Machine-learning estimates, not calculations

Within ML-predicted HSE06 hybrid DFT, Cu_{i} diffusion in Si (charge state +2) is found to have a migration barrier of 0.32 eV.
Within estimated HSE06 hybrid DFT, Mn_{i} diffusion in β-Si3N4 (P6_3/m) (charge state +1) is found to have a migration barrier of 0.19 eV.
Within ML-estimated r2SCAN meta-GGA, K_{i} diffusion in tetragonal ZrO2 (P4_2/nmc) (charge state +1) is found to have a migration barrier of 1.49 eV.
Within surrogate HSE06 hybrid DFT, Si migration by the interstitial mechanism in LaAlO3 (R-3c) (rhombohedral, charge 0) is found to have a migration barrier of 1.44 eV.
Within estimated r2SCAN meta-GGA, Ga migration by the interstitial mechanism in ZrSiO4 (I41/amd) (zircon-type, charge +3) is found to have a migration barrier of 0.31 eV.
Y_{i} diffusion in orthorhombic Si2N2O (Cmc2_1) (charge state +1) was studied in surrogate r2SCAN meta-GGA, where its migration barrier equals 0.99 eV.
Within ML-estimated r2SCAN meta-GGA, Ti_{i} diffusion in zincblende ZnS (F-43m) (charge state +2) is found to have a migration barrier of 1.24 eV.
Within ML-predicted r2SCAN meta-GGA, Zr migration by the interstitial mechanism in WS2 (P63/mmc) (bulk 2H, charge +2) is found to have a migration barrier of 1.38 eV.
V_{C}-mediated Mg_{C} diffusion in rocksalt TaC (Fm-3m) was studied in estimated r2SCAN meta-GGA, where its migration barrier equals 4.05 eV.
P_{i} diffusion in zircon-type HfSiO4 (I4_1/amd) (charge state +1) was studied in ML-r2SCAN meta-GGA, where its migration barrier equals 1.19 eV.
V_{O}-mediated Te_{O} diffusion in α-quartz SiO2 (P3_221) (charge state 0) was studied in ML-predicted r2SCAN meta-GGA, where its migration barrier equals 4.73 eV.
Within ML-r2SCAN meta-GGA, V_{Zn}-mediated Fe_{Zn} diffusion in ZnO (charge state -3) is found to have a migration barrier of 1.23 eV.